Estimates, from a fitted model

Each compound, then its ML-estimated average volume per atom [Å³]
InH5C2SN2O2 11.71
KPd₂ 20.0
Sr₃LaAl₃O₉ 13.95
K₂Fe₃C₂O₂F₁₀ 13.71
Tl2ZnSiTe4 (I-42m) 30.1
Rb₂Ni₂(TeO₄)₃ 14.76
Pr₂BCoO₆ 11.37
KZr₃CrSi₂O₁₂ 12.96
K4Rb2P12Pt3O24 16.34
Rb3Sm3P4S16 25.8
Hf₅In₄Ge₂ (Pbam) 20.5
Er₃Ge₃O₁₀F 12.51
Na₄Zn₃Zr₂N₆ 12.98
Ba₂Sr₂Bi₂O 33.5
TbP₃H₂O₁₀ 12.00
Y₄VRu₅ (P4/mmm) 18.41
Cs₂BeS₂O 27.1
NaSr₂AgF₁₁ 14.39
NiH₄SrSbO₄ 11.65
SrSm6CuSi4O19 12.91
Ca3ZnSb2O9 12.09
Na₃GaFe₄O₉ 12.33
Li₀.₉Zn₀.₁Si₁.₈Al₀.₂N₃ 10.00
Nd0.05Sm0.95SiRh3 16.04